Surrogate-model predictions

## CuPd(110)–Sr-terminated SrMoO<sub>3</sub>(001) (cubic perovskite type) interface
ML-r2SCAN+rVV10 results
remark: this method has passed no lab check, and failed one on pairs that react
work of separation: 1.53 J/m²

## PtTe<sub>2</sub>(0001)/As<sub>2</sub>Te<sub>3</sub>(001) interface
ML-r2SCAN+rVV10 results
remark: this method failed a lab check: work of separation
work of separation: 0.34 J/m²

## Na(110) on B-ended Ta2B(001) (CuAl2 structure)
ML-r2SCAN+rVV10 results
remark: this method has passed no lab check, and failed one on pairs that react
work of separation: 1.49 J/m²

## LiGa(110)/RbLaSe<sub>2</sub>(10-14) interface
ML-r2SCAN+rVV10 results
remark: this method failed a lab check: work of separation
work of separation: 0.58 J/m²

## ScAlN<sub>2</sub>(010) [wurtzite (10-10)]/LaInO<sub>3</sub>(001) interface
ML-r2SCAN+rVV10 results
work of separation: 2.05 J/m²

## LaPb<sub>3</sub>(111)/NbAs(101) interface
ML-r2SCAN+rVV10 results
work of separation: 1.88 J/m²

## P-3m1 Ta2C(0001) on Pm-3m HoTl(111)
ML-r2SCAN+rVV10 results
work of separation: 3.19 J/m²

## Rb<sub>2</sub>HgO<sub>2</sub>(101)/Ca<sub>2</sub>PI(0001) interface
ML-r2SCAN+rVV10 results
work of separation: 0.17 J/m²

## I4/mmm Hf3Te2(001) on Fd-3m HfMo2(100)
ML-r2SCAN+rVV10 results
work of separation: 2.06 J/m²

## Bi(01-15)/hexagonal BN(0001) interface
ML-r2SCAN+rVV10 results
remark: this method failed a lab check: work of separation
work of separation: 0.27 J/m²

## Pd(100)/ZnTe(110) interface
ML-r2SCAN+rVV10 results
remark: this method failed a lab check: work of separation
work of separation: 2.01 J/m²

## I4/mcm CuAl2(110) on P63/mmc Zn(0001)
ML-r2SCAN+rVV10 results
work of separation: 1.61 J/m²

## Bi<sub>2</sub>O<sub>2</sub>Te(103)/LaOF(100) interface
ML-r2SCAN+rVV10 results
work of separation: 0.7 J/m²

## Co<sub>2</sub>MnSi(111)/fcc Co(110) interface
ML-r2SCAN+rVV10 results
work of separation: 5.05 J/m²

## Na<sub>2</sub>S<sub>5</sub>(001)/MnTiO<sub>3</sub>(10-14) interface
ML-r2SCAN+rVV10 results
work of separation: 0.75 J/m²

## NiTe<sub>2</sub>(0001)/ScPt<sub>3</sub>(100) interface
ML-r2SCAN+rVV10 results
work of separation: 2.11 J/m²

## Cu<sub>6</sub>Sn<sub>5</sub>(100)/Re(0001) interface
ML-r2SCAN+rVV10 results
work of separation: 3.11 J/m²

## ZrSi<sub>2</sub>(021)/TaP(103) interface
ML-r2SCAN+rVV10 results
work of separation: 2.01 J/m²

## V<sub>2</sub>GaC(0001)/Hf(0001) interface
ML-r2SCAN+rVV10 results
work of separation: 4.82 J/m²

## P63/mmc MnBi(10-10) on P42/mnm GeO2(110)
ML-r2SCAN+rVV10 results
remark: this method failed a lab check: work of separation
work of separation: 0.88 J/m²

## P63/mmc AlTi4N3(0001) on Fm-3m SrF2(111)
ML-r2SCAN+rVV10 results
remark: this method failed a lab check: work of separation
work of separation: 0.77 J/m²

## BaZnOS(110)/CaMg<sub>2</sub>N<sub>2</sub>(0001) interface
ML-r2SCAN+rVV10 results
work of separation: 1.54 J/m²

## Fe(110)/Cu<sub>3</sub>Ge(100) interface
ML-r2SCAN+rVV10 results
work of separation: 3.76 J/m²

## CaMg<sub>2</sub>N<sub>2</sub>(0001)/Ba<sub>3</sub>Nb<sub>2</sub>O<sub>8</sub>(0001) interface
ML-r2SCAN+rVV10 results
work of separation: 0.59 J/m²

## Co<sub>2</sub>FeSi(100)/Si(111) interface
ML-r2SCAN+rVV10 results
remark: this method failed a lab check: work of separation
work of separation: 3.4 J/m²

## P42/mnm CrO2(110) on P63/mmc Zn(0001)
ML-r2SCAN+rVV10 results
work of separation: 1.48 J/m²

## P-6m2 TaN(10-11) on P63/mmc Mg(0001)
ML-r2SCAN+rVV10 results
work of separation: 2.58 J/m²

## Ru<sub>2</sub>Si(001)/Zr<sub>2</sub>Si(101) interface
ML-r2SCAN+rVV10 results
work of separation: 4.29 J/m²

## AlB2-type YSi<sub>2</sub>(11-20)/V<sub>5</sub>Si<sub>3</sub>(100) interface
ML-r2SCAN+rVV10 results
work of separation: 3.52 J/m²

## BiTi<sub>8</sub>O<sub>7</sub>(010)/HfSe<sub>3</sub>(101) interface
ML-r2SCAN+rVV10 results
remark: this method failed a lab check: work of separation
work of separation: 0.74 J/m²

## c-BN(111)B/AlSb(111)B interface
ML-r2SCAN+rVV10 results
work of separation: 2.24 J/m²

## Cs(100)/CaAg(001) interface
ML-r2SCAN+rVV10 results
work of separation: 0.5 J/m²